Estimates, from a fitted model

# ML-estimated average atomic volume [Å³]; ML-estimated coefficient of thermal conductivity [W/(m K)]; ML-estimated bulk modulus K [GPa]; ML-estimated Young's modulus [GPa]
Cm Ca2ZnAs2: 23.8 2.08 54 80
CaSr3SiN4: 16.95 1.71 84 100
ZrRb3HfV5O18: 17.13 1.72 48.1 69
Ba3La4Se9: 30.3 0.99 49.3 64
LaTiBO5: 11.68 2.84 136 170
Ba2RhNbO6: 13.34 3.46 165 220
AgTe2I: 32.6 0.52 24.9 26
Ba2LaCoPO3 (No. 129): 19.35 2.87 75 100
Sr4Nd4Zn3IrO15: 13.77 1.60 130 140
Pr(BrF)(BF4)2F: 15.09 1.46 28.8 32
Cu3P15Cl2: 19.73 3.96 49.9 76
LaSn3Rh: 23.9 18.1 83 90
Hg3Te2IF: 29.3 0.319 27.1 27
Al0.7As0.26In1.02S3: 23.5 0.96 33.2 46
Sr2Ga: 37.7 0.99 23.9 27
CsFe2P5O16 (No. 7): 13.91 3.01 47.1 90
SmCrS2O: 16.36 2.58 111 140
FeH4C6SeBr3N2: 16.36 1.91 13.6 19
Ga2Ag2Bi2S3Cl8 (No. 190): 25.7 0.415 25.3 27
SrCu2P2O8: 12.49 2.79 64 90
KNi3P3O10F4: 12.24 2.90 62 100
Lu0.9Pr0.1VO4: 13.13 6.8 139 140
Tl3Cu2Bi5S10: 24.7 0.52 36.9 47
Ba3SiTeH9OF5: 14.24 1.20 28.4 37
KPd2: 20.0 33.2 79 77
RbBi4Te6: 35.5 0.74 30.5 41
Bi0.8Sb1.2SeS2 (No. 62): 25.5 0.75 34.2 42
K3Sb0.96Sc0.04Se11Ta2: 28.5 0.61 18.9 24
CsPb2Ga2F11: 15.42 0.93 31.9 47
RbCuAsO4: 15.88 2.46 40.8 54
C7H4Na0.4Ag1.6O6S: 11.45 1.45 24.4 26
Cu3B4MoO12: 10.69 4.44 83 120